Estimated by a model fitted to DFT

Formula	Theory	Remark	Work of separation [J/m2]
vanadium monoboride (111) [Cmcm]/yttrium oxyfluoride (0001) [R-3m] stack	surrogate r²SCAN+rVV10	this method failed a lab check: work of separation	0.74
Mo3Te4(01-12) [R-3]/lanthanum copper oxyselenide (102) [P4/nmm] stack	surrogate r²SCAN+rVV10	this method failed a lab check: work of separation	0.5
palladium silicide (11-21) [P-62m]/copper germanium telluride (121) [Imm2] stack	surrogate r²SCAN+rVV10	-	1.49
RuAl(110) on Ta2Si(101) (CuAl2 structure)	surrogate r²SCAN+rVV10	this method has passed no lab check, and failed one on pairs that react	4.49
trivanadium silicide (100) [Pm-3n]/cuprous chromite (1-102) [R-3m] stack	surrogate r²SCAN+rVV10	this method failed a lab check: work of separation	2.14
NbRh3(110) [Pm-3m]/bismuth dioxide (100) [C2/c] stack	surrogate r²SCAN+rVV10	this method failed a lab check: work of separation	3.85
calcium chloride (100) [Pnnm]/CaTa4O11(10-12) [P6322] stack	surrogate r²SCAN+rVV10	-	0.96
silicon(111) [Fd-3m]/chromia(0001) [R-3c] stack	surrogate r²SCAN+rVV10	-	2.17
terbium arsenide (100) [Fm-3m]/titanium carbide (100) [Fm-3m] stack	surrogate r²SCAN+rVV10	-	1.18
neodymium monotelluride (100) [Fm-3m]/TiW(100) [Fd-3m] [bcc (100)] stack	surrogate r²SCAN+rVV10	-	2.23
iron rhodium (100) [Pm-3m]/arsenic telluride (100) [C2/m] stack	surrogate r²SCAN+rVV10	this method failed a lab check: work of separation	2.58
Fm-3m HfN(100) on I4/mmm La2BiO2(103)	surrogate r²SCAN+rVV10	-	1.46
Pnma BaI2(101) on Fm-3m PbS(110)	surrogate r²SCAN+rVV10	-	0.37
zirconium dichloride (0001) [R3m]/rubidium calcium fluoride (110) [Pm-3m] stack	surrogate r²SCAN+rVV10	-	0.19
film of aluminum(001) on lanthanum oxyorthosilicate (−101)	surrogate r²SCAN+rVV10	this method failed a lab check: a work of adhesion's change between two substrates	0.94
triiron aluminide (100) [Fm-3m]/thallium antimony telluride (10-14) [R-3m] stack	surrogate r²SCAN+rVV10	this method failed a lab check: work of separation	2.39
Im-3m Cr(110) on P3121 GeO2(10-11)	surrogate r²SCAN+rVV10	this method failed a lab check: work of separation	2.86
cobalt digermanide (111) [Cmce]/dinickel silicide (001) [Pnma] stack	surrogate r²SCAN+rVV10	-	2.88
cobalt(111) [Fm-3m]/protactinium nitride (111) [Fm-3m] stack	surrogate r²SCAN+rVV10	-	5.14
film of platinum(111) on Ta-terminated Ta2AlC(0001)	surrogate r²SCAN+rVV10	this method has passed no lab check, and failed one on pairs that react	6.01
NdCd(100) [Pm-3m]/LuMg(110) [Pm-3m] stack	surrogate r²SCAN+rVV10	-	2.01
YGe(001) [Cmcm]/K3OI(100) [Pm-3m] stack	surrogate r²SCAN+rVV10	this method failed a lab check: work of separation	1.7
BiTi8O7(010) [Cmmm]/titanium disulfide (0001) [P-3m1] stack	surrogate r²SCAN+rVV10	this method failed a lab check: work of separation	1.23
YPt2(110) [Fd-3m]/Sr3Ti2O7(001) [I4/mmm] stack	surrogate r²SCAN+rVV10	this method failed a lab check: work of separation	1.7